Surrogate-model predictions

1. sinoite (disilicon dinitride oxide), pair made of substitutional Ca on the Si site and substitutional C on the O site: ML-predicted HSE06 association energy for neutral defects (isolated defects minus complex) 2.33 eV
2. tetragonal strontium titanium trioxide, H diffusing interstitially, q=-1: surrogate HSE06 migration barrier 0.8 eV